## orthorhombic MnAlCo3B2 (Pnnn)
ML-DFT (r2SCAN) results
rigidity modulus: 129 GPa